Predictions of a model fitted to DFT (not calculations).

Crystal	Space group	Method	Result
In₂ZnGa₅	P2₁2₁2	ML-r2SCAN, from the Fermi surface	mean plasma frequency 7.31 eV
LiB5Ga3	Cmcm	ML-r2SCAN meta-GGA	plasma frequency 4.45 eV
InNi₃Rh₂	P6₃/mmc	ML-r2SCAN meta-GGA	plasma frequency 3.96 eV
Pd₂Mg₃	P3m1	ML-r2SCAN meta-GGA	plasma frequency 6.07 eV
Ga7Ge8AsRu2Au7	C2/m	ML-r2SCAN meta-GGA	plasma frequency 3.44 eV
Sn₅Co₁₂Fe₆Al₁₀Sc₃	P1	ML-r2SCAN meta-GGA	plasma frequency 1.80 eV
HfMoAg	Pca21	ML-r2SCAN meta-GGA	plasma frequency 3.82 eV
Ru₂Mo₂Zn₁₉Nb₂Gd₂	Pc	ML-r2SCAN meta-GGA	plasma frequency 2.09 eV
NbNi3AgIr4Se12	C2/m	ML-r2SCAN meta-GGA	plasma frequency 1.25 eV
MoW₂V₃	P3̄m1	ML-r2SCAN meta-GGA	plasma frequency 6.64 eV
PdCo₂W₂	P4/mbm	ML-r2SCAN meta-GGA	plasma frequency 3.08 eV
AlPd₅Y₃	Imma	ML-r2SCAN meta-GGA	plasma frequency 3.18 eV
NiMnTe4	P2/m	ML-r2SCAN+rVV10	plasma frequency 3.50 eV
Ir₄Rh₅W	P1	ML-r2SCAN meta-GGA	plasma frequency 4.80 eV
La3Ga2Sn3	Cmcm	ML-r2SCAN meta-GGA	plasma frequency 2.21 eV
La6RhIr2C	R3	ML-r2SCAN meta-GGA	plasma frequency 2.11 eV